Estimated by a model fitted to DFT

Pm (0001) on a ZnSe (110) substrate was studied in ML-predicted r²SCAN+rVV10 (remark: this method failed a lab check: work of separation), where its interfacial work of separation equals 1.8 J m⁻².
TiSi2 (001) (Fddd) on a Nb (111) substrate was studied in ML-predicted r²SCAN+rVV10, where its interfacial work of separation equals 4.2 J m⁻².
Within ML-predicted r²SCAN+rVV10, CuPd(110) on W-ended W2B(001) (CuAl2 structure) (remark: this method has passed no lab check, and failed one on pairs that react) is found to have an interfacial work of separation of 4.9 J m⁻².
Within ML-predicted r²SCAN+rVV10, Pd2Si (11-21) on a KAgO (101) substrate (remark: this method failed a lab check: work of separation) is found to have an interfacial work of separation of 1.4 J m⁻².
CuS (0001) on a ZnGeP2 (110) substrate was studied in ML-predicted r²SCAN+rVV10 (remark: this method failed a lab check: work of separation), where its interfacial work of separation equals 0.9 J m⁻².
Au (110) on a LaMg (100) substrate was studied in ML-predicted r²SCAN+rVV10, where its interfacial work of separation equals 3.4 J m⁻².
Within ML-predicted r²SCAN+rVV10, PbF2 (111) on a SiO2 (110) (I-42d) substrate is found to have an interfacial work of separation of 1.6 J m⁻².
Within ML-predicted r²SCAN+rVV10, Pd2Si (10-10) on a SrIn2P2 (0001) substrate (remark: this method failed a lab check: work of separation) is found to have an interfacial work of separation of 2.3 J m⁻².
P4/nmm CaHBr(001) on I-4 Cu2ZnSnSe4(100) was studied in ML-predicted r²SCAN+rVV10, where its interfacial work of separation equals 0.2 J m⁻².
Within ML-predicted r²SCAN+rVV10, Ag3Sn (100) on a TaMoN (001) substrate is found to have an interfacial work of separation of 1.4 J m⁻².
Pb(001) on VB(101) (CrB structure) was studied in ML-predicted r²SCAN+rVV10 (remark: this method has passed no lab check, and failed one on pairs that react), where its interfacial work of separation equals 1.7 J m⁻².
Mo5Si3 (101) on a CaMg2Sb2 (0001) substrate was studied in ML-predicted r²SCAN+rVV10 (remark: this method failed a lab check: work of separation), where its interfacial work of separation equals 1.7 J m⁻².
Within ML-predicted r²SCAN+rVV10, Pd (111) on a MgPSe3 (0001) substrate (remark: this method failed a lab check: work of separation) is found to have an interfacial work of separation of 1.3 J m⁻².
Within ML-predicted r²SCAN+rVV10, Fm-3m LaN(100) on Pnnm Bi2O2S(011) is found to have an interfacial work of separation of 1.1 J m⁻².
FeAl3Si2 (001) on a BaNb4O6 (100) substrate was studied in ML-predicted r²SCAN+rVV10, where its interfacial work of separation equals 3 J m⁻².
NiSi (001) on an Y6WO12 (01-12) substrate was studied in ML-predicted r²SCAN+rVV10 (remark: this method failed a lab check: work of separation), where its interfacial work of separation equals 2 J m⁻².
CsCl (100) on a MgO (100) substrate was studied in ML-predicted r²SCAN+rVV10, where its interfacial work of separation equals 0.3 J m⁻².
Within ML-predicted r²SCAN+rVV10, Fm-3m Cu(110) on R3c Ag3AsSe3(11-20) (remark: this method failed a lab check: work of separation) is found to have an interfacial work of separation of 1.8 J m⁻².
R-3m Pt3Te4(0001) on I4/m Ta4N5(001) was studied in ML-predicted r²SCAN+rVV10, where its interfacial work of separation equals 1.2 J m⁻².
LuS (100) on an Ag (110) substrate was studied in ML-predicted r²SCAN+rVV10, where its interfacial work of separation equals 1.4 J m⁻².
Within ML-predicted r²SCAN+rVV10, P3221 CaIr2P2(0001) on R-3m KPrO2(0001) is found to have an interfacial work of separation of 0.7 J m⁻².
Within ML-predicted r²SCAN+rVV10, Ho (0001) on a K2SiF6 (111) substrate (remark: this method failed a lab check: work of separation) is found to have an interfacial work of separation of 0.4 J m⁻².
Within ML-predicted r²SCAN+rVV10, In (110) on a Ni3Sn4 (001) substrate is found to have an interfacial work of separation of 1.5 J m⁻².
Within ML-predicted r²SCAN+rVV10, P6/mmm TiB2(10-12) on P4/nmm ThOS(001) (remark: this method failed a lab check: work of separation) is found to have an interfacial work of separation of 1.7 J m⁻².